monoclinic Ge₂Si [C2], temperature: 300
functional: ML-r2SCAN
average lattice thermal conductivity κL at 300 K without isotope scattering (Boltzmann transport equation, r2SCAN): 45 W m-1 K-1

orthorhombic BaLiNaTe [Pmmm]
functional: ML-r2SCAN+rVV10
predicted energy gap: 0.00 eV

non-crystalline Nb–Sb–Se (8 at.% Nb, 6 at.% Sb and 86 at.% Se)
functional: ML-r2SCAN+rVV10
remark: a learned potential made the glass
formation energy relative to the pure elements: -0.07 eV atom⁻¹

orthorhombic barium tetratitanate [Pmmn], Sb on the O site, at the chemical potential limit most favorable to the defect
functional: ML-r2SCAN with HSE06 band edges
remark: further charges may be stable
formation energy (EF = Eg/2): 1.26 eV